Neural-network predictions for possibly hypothetical materials (not simulated directly):

With ML-r²SCAN+D3, we obtain for a-Te$_{0.48}$Ge$_{0.2}$Se$_{0.17}$Ga$_{0.15}$ (remark: a learned potential made the glass) a ΔE$_{f}$ of -0.1 eV/atom. Calculations on a-Se$_{0.73}$Sb$_{0.16}$Si$_{0.11}$ with ML-r²SCAN+D3 (remark: a learned potential made the glass) yield a ΔE$_{f}$ of -0.2 eV/atom. With ML-r²SCAN+D3, we obtain for a-As$_{0.43}$S$_{0.23}$Sb$_{0.2}$Te$_{0.14}$ (remark: a learned potential made the glass) a ΔE$_{f}$ of 0.0 eV/atom. Calculations on amorphous Si54Se46 with ML-r²SCAN+D3 (remark: a learned potential made the glass) yield a ΔE$_{f}$ of -0.3 eV/atom. Calculations on amorphous Sb32Si12S56 with ML-r²SCAN+D3 (remark: a learned potential made the glass) yield a ΔE$_{f}$ of -0.3 eV/atom. With ML-DFT (r2SCAN), we obtain for amorphous As oxynitride with 40% N (remark: a learned potential made the glass) a ΔE$_{f}$ of -1.1 eV/atom. Calculations on a-Si$_{0.8}$La$_{0.16}$Mg$_{0.04}$O$_{1.88}$ with ML-DFT (r2SCAN) (remark: a learned potential made the glass) yield a ΔE$_{f}$ of -3.0 eV/atom. With ML-r²SCAN+D3, we obtain for a-Sb$_{0.72}$As$_{0.16}$Si$_{0.12}$ (remark: a learned potential made the glass) a ΔE$_{f}$ of 0.0 eV/atom.